crystal & functional & remark & predicted Tauc optical gap [eV] \\
\hline
glassy silicon-antimony-tellurium (21 at.% Si, 8 at.% Sb and 71 at.% Te) & ML-r²SCAN with HSE06's shift & a learned potential made the glass; this method failed a lab check & 0.96 \\
glassy Ti-Ta-O (cation ratio Ti:Ta = 67:33) & ML-r²SCAN with HSE06's shift & a learned potential made the glass; this method failed a lab check & 4.14 \\
silicon aluminum zirconium oxynitride glass (Al/(Si+Al+Zr) = 0.26, Zr/(Si+Al+Zr) = 0.07, N/(N+O) = 0.14) & ML-r²SCAN with HSE06's shift & a learned potential made the glass; this method failed a lab check & 5.03 \\
glassy Ta-Ti-Ba-O (cation ratio Ta:Ti:Ba = 70:24:6) & ML-r²SCAN with HSE06's shift & a learned potential made the glass; this method failed a lab check & 4.40 \\
glassy Nb/Ta-doped TiO2 (15 cation % Nb and 7 cation % Ta) & ML-r²SCAN with HSE06's shift & a learned potential made the glass; this method failed a lab check & 4.04 \\
amorphous Al53Mg47 oxynitride with 30% N & ML-r²SCAN with HSE06's shift & a learned potential made the glass; this method failed a lab check & 3.82 \\
glassy Si28.9Mg9.1O52.1N9.9 & ML-r²SCAN with HSE06's shift & a learned potential made the glass; this method failed a lab check & 5.83 \\
glassy antimony-selenium-sulfur (51 at.% Sb, 21 at.% Se and 28 at.% S) & ML-r²SCAN with HSE06's shift & a learned potential made the glass; this method failed a lab check & 0.96 \\
glassy Li29.1Ta11.7Y10.2O28.4N20.6 & ML-r²SCAN with HSE06's shift & a learned potential made the glass; this method failed a lab check & 3.72 \\
glassy Si/Hf/Ga-doped TiO2 (10 cation % Si, 7 cation % Hf and 5 cation % Ga) & ML-r²SCAN with HSE06's shift & a learned potential made the glass; this method failed a lab check & 4.11 \\
glassy tin-tellurium-sulfur (12 at.% Sn, 77 at.% Te and 11 at.% S) & ML-r²SCAN with HSE06's shift & a learned potential made the glass; this method failed a lab check & 0.37 \\
amorphous Hf41Si39Lu14La6 oxide & ML-r²SCAN with HSE06's shift & a learned potential made the glass; this method failed a lab check & 5.95 \\
glassy Mg/La-doped HfO2 (5 cation % Mg and 4 cation % La) & ML-r²SCAN with HSE06's shift & a learned potential made the glass; this method failed a lab check & 5.51 \\
amorphous Si71Li19Y10 oxide & ML-r²SCAN with HSE06's shift & a learned potential made the glass; this method failed a lab check & 6.75 \\
glassy titanium-germanium-arsenic (33 at.% Ti, 17 at.% Ge and 50 at.% As) & ML-r²SCAN with HSE06's shift & a learned potential made the glass; this method failed a lab check & 1.94 \\
glassy Y-Ta-Al-O (cation ratio Y:Ta:Al = 67:16:17) & ML-r²SCAN with HSE06's shift & a learned potential made the glass; this method failed a lab check & 5.21 \\
glassy Na-Si-P-Al-O (cation ratio Na:Si:P:Al = 38:34:23:5) & ML-r²SCAN with HSE06's shift & a learned potential made the glass; this method failed a lab check & 6.40 \\
amorphous Ta28W28Ag26Zn18 oxide & ML-r²SCAN with HSE06's shift & a learned potential made the glass; this method failed a lab check & 3.92 \\
amorphous Si91Ni9 oxide & ML-r²SCAN with HSE06's shift & a learned potential made the glass; this method failed a lab check & 6.04 \\
glassy Te-Nb-O (cation ratio Te:Nb = 75:25) & ML-r²SCAN with HSE06's shift & a learned potential made the glass; this method failed a lab check & 3.56 \\
amorphous Hf82Zr18 oxynitride with 40% N & ML-r²SCAN with HSE06's shift & a learned potential made the glass; this method failed a lab check & 3.33 \\
glassy La-doped SiO2 (21 cation % La) & ML-r²SCAN with HSE06's shift & a learned potential made the glass; this method failed a lab check & 6.58 \\
glassy gallium-germanium-arsenic-sulfur (6 at.% Ga, 44 at.% Ge, 31 at.% As and 19 at.% S) & ML-r²SCAN with HSE06's shift & a learned potential made the glass; this method failed a lab check & 0.58 \\
glassy Hf25.6Si11O44.4N19 & ML-r²SCAN with HSE06's shift & a learned potential made the glass; this method failed a lab check & 4.00 \\